Estimated by a model fitted to DFT

According to surrogate HSE06, an iron substitutional on zirconium paired with interstitial fluorine (Fe_Zr–F_i) in monoclinic zirconium oxide (remark: shallow levels aren't counted) has a transition level ε(3-/2-) measured from the VBM of 3.48 eV.

At the ML-estimated HSE06 level, a fluorine substitutional on oxygen paired with a tungsten substitutional on gallium (F_O–W_Ga) in monoclinic gallia (remark: shallow levels aren't counted) shows a transition level ε(2+/3+) measured from the VBM of 2.01 eV.

At the ML-HSE06 level, Ca on Y's site next to K on Y's site in cubic Y2O3 in Ia-3 (remark: shallow levels aren't counted) shows a transition level ε(3-/2-) measured from the VBM of 1.69 eV.

According to ML-estimated HSE06, Ca on Hf's site next to Mn on Hf's site in monoclinic HfO2 in P21/c (remark: shallow levels aren't counted) has a transition level ε(-/0) measured from the VBM of 1.36 eV.

According to ML-predicted HSE06, a calcium substitutional on aluminum paired with an oxygen interstitial (Ca_Al–O_i) in corundum (aluminium oxide) (remark: shallow levels aren't counted) has a transition level ε(3-/-) measured from the VBM of 4.65 eV.

According to ML-estimated HSE06, a manganese substitutional on hafnium paired with interstitial sodium (Mn_Hf–Na_i) in ordered Hf0.5Zr0.5O2 in Pc, no. 7 (atomically ordered alloy) (remark: shallow levels aren't counted) has a transition level ε(2-/-) measured from the VBM of 4.52 eV.

At the ML-HSE06 level, Cu on Ga's site next to S on N's site in wurtzite GaN in P63mc (remark: shallow levels aren't counted) shows a transition level ε(0/+) measured from the VBM of 0.15 eV.

According to ML-estimated HSE06, C on O's site next to Sb on Si's site in α-quartz SiO2 in P3221 (remark: shallow levels aren't counted) has a transition level ε(2+/3+) measured from the VBM of 1.04 eV.

At the estimated HSE06 level, a selenium substitutional on oxygen paired with a titanium-site vacancy (Se_O–V_Ti) in anatase (titanium(IV) oxide) (remark: shallow levels aren't counted) shows a transition level ε(4-/2-) measured from the VBM of 2.64 eV.

At the ML-estimated HSE06 level, an aluminum substitutional on silicon paired with a hafnium interstitial (Al_Si–Hf_i) in hafnium(IV) silicate (HfSiO4) in I41/amd, no. 141 (remark: shallow levels aren't counted) shows a transition level ε(2-/-) measured from the VBM of 6.72 eV.

According to ML-estimated HSE06, a tungsten substitutional on aluminum paired with interstitial hydrogen (W_Al–H_i) in B3 aluminium arsenide (remark: shallow levels aren't counted) has a transition level ε(+/2+) measured from the VBM of 0.76 eV.

At the ML-estimated HSE06 level, a strontium substitutional on zinc paired with interstitial carbon (Sr_Zn–C_i) in zinc telluride (ZnTe) in F-43m, no. 216 (remark: shallow levels aren't counted) shows a transition level ε(2-/-) measured from the VBM of 1.55 eV.